Estimates for ideal, clean interfaces

Task: estimate the ML-predicted r2SCAN+rVV10 result for tetragonal TiAlN2(110) [rock salt (100)] on top of half-Heusler NbFeSb(100) (remark: this method failed a lab check: work of separation).
Answer: W_sep 2.5 J/m2

Q: What does ML-predicted r2SCAN+rVV10 give for B2 ErMg(110) on top of anti-ThCr2Si2-type La2BiO2(101)?
A: The W_sep is 1.91 J/m2.

Q: What does ML-predicted r2SCAN+rVV10 give for L10 MnPt(101) on top of hexagonal InN(11-20) (remark: this method failed a lab check: work of separation)?
A: The W_sep is 2.04 J/m2.

Task: estimate the ML-predicted r2SCAN+rVV10 result for orthorhombic Ag2SO4(001) on top of hexagonal Si3N4(10-10).
Answer: W_sep 1.75 J/m2

Task: estimate the ML-predicted r2SCAN+rVV10 result for fcc Au(110) on top of cubic C(111) (remark: this method failed a lab check: work of separation).
Answer: W_sep 1.55 J/m2

Q: What does ML-predicted r2SCAN+rVV10 give for Pna21 CdP2(100) on Pm-3m LaAlO3(100)?
A: The W_sep is 0.83 J/m2.

Q: What does ML-predicted r2SCAN+rVV10 give for P-3m1 Ni2In3(10-10) on R-3m Ti8C5(0001)?
A: The W_sep is 3.82 J/m2.

Task: estimate the ML-predicted r2SCAN+rVV10 result for cubic Laves phase PrPt2(110) on top of tetragonal AlInP2(112) [zincblende (110)] (remark: this method failed a lab check: work of separation).
Answer: W_sep 2.16 J/m2

Task: estimate the ML-predicted r2SCAN+rVV10 result for cubic ErSb(100) on top of cubic BaSnO3(100) (remark: this method failed a lab check: work of separation).
Answer: W_sep 2.24 J/m2

Task: estimate the ML-predicted r2SCAN+rVV10 result for orthorhombic PtSi(100) on top of orthorhombic Pt2Ge3(100).
Answer: W_sep 2.86 J/m2

Task: estimate the ML-predicted r2SCAN+rVV10 result for Pnma SrNbO3(010) on Fm-3m GeTe(100) (remark: this method failed a lab check: work of separation).
Answer: W_sep 1.25 J/m2

Task: estimate the ML-predicted r2SCAN+rVV10 result for cubic AcH2(110) on top of hexagonal BaAgSb(10-10) (remark: this method failed a lab check: work of separation).
Answer: W_sep 0.69 J/m2

Task: estimate the ML-predicted r2SCAN+rVV10 result for cubic Fe4N(110) on top of cubic RuSi(110) (remark: this method failed a lab check: work of separation).
Answer: W_sep 4.18 J/m2

Task: estimate the ML-predicted r2SCAN+rVV10 result for cubic ZrIr3(111) on top of rhombohedral Y2C(0001).
Answer: W_sep 3.62 J/m2

Q: What does ML-predicted r2SCAN+rVV10 give for I4/mmm MoSi2(001) on I4/mcm RbN3(001) (remark: this method failed a lab check: work of separation)?
A: The W_sep is 0.99 J/m2.

Q: What does ML-predicted r2SCAN+rVV10 give for I-4 Cu2ZnGeTe4(100) on P63mc InN(11-20)?
A: The W_sep is 1.04 J/m2.

Q: What does ML-predicted r2SCAN+rVV10 give for Fm-3m CdO(100) on Fm-3m K2PdCl6(110)?
A: The W_sep is 0.36 J/m2.

Task: estimate the ML-predicted r2SCAN+rVV10 result for orthorhombic CrB(021) on top of fcc Ni(100).
Answer: W_sep 6.05 J/m2

Q: What does ML-predicted r2SCAN+rVV10 give for orthorhombic SrZrO3(010) on top of rhombohedral LiCoO2(10-14)?
A: The W_sep is 2.07 J/m2.

Task: estimate the ML-predicted r2SCAN+rVV10 result for cubic HfPdSn(100) on top of TiO2(100) [P4_2/mnm].
Answer: W_sep 1.51 J/m2

Task: estimate the ML-predicted r2SCAN+rVV10 result for tetragonal V3B2(100) on top of monoclinic Ba2ZnO3(001) (remark: this method failed a lab check: work of separation).
Answer: W_sep 2.25 J/m2

Task: estimate the ML-predicted r2SCAN+rVV10 result for hexagonal Na3Sb(10-10) on top of α-ThSiO4(110).
Answer: W_sep 0.64 J/m2

Task: estimate the ML-predicted r2SCAN+rVV10 result for cubic LaMg(100) on top of rhombohedral MoB2(10-14).
Answer: W_sep 2.74 J/m2

Q: What does ML-predicted r2SCAN+rVV10 give for tetragonal HfO2(001) on top of rhombohedral NaErS2(10-14)?
A: The W_sep is 0.71 J/m2.

Q: What does ML-predicted r2SCAN+rVV10 give for Cmcm TiSi2(021) on I-42d CuAlSe2(101) (remark: this method failed a lab check: work of separation)?
A: The W_sep is 0.97 J/m2.

Task: estimate the ML-predicted r2SCAN+rVV10 result for Pm-3m SrHg(100) on I-42d CuPN2(110) (remark: this method failed a lab check: work of separation).
Answer: W_sep 2.92 J/m2

Task: estimate the ML-predicted r2SCAN+rVV10 result for rhombohedral ZnSnF6(01-12) on top of monoclinic HfS3(001).
Answer: W_sep 0.2 J/m2

Task: estimate the ML-predicted r2SCAN+rVV10 result for tetragonal NbAs(001) on top of cubic BaO(100) (remark: this method failed a lab check: work of separation).
Answer: W_sep 1.43 J/m2

Task: estimate the ML-predicted r2SCAN+rVV10 result for fcc Al(110) on top of tetragonal AgIn5Se8(001) (remark: this method failed a lab check: work of separation).
Answer: W_sep 0.73 J/m2

Task: estimate the ML-predicted r2SCAN+rVV10 result for Fd-3m LuIr2(111) on P63/mmc C(0001).
Answer: W_sep 0.94 J/m2

Q: What does ML-predicted r2SCAN+rVV10 give for tetragonal PdS(001) on top of cubic HfPdSn(100)?
A: The W_sep is 2.74 J/m2.

Q: What does ML-predicted r2SCAN+rVV10 give for tetragonal Sr2TiO4(001) on top of orthorhombic SiSe2(010)?
A: The W_sep is 0.26 J/m2.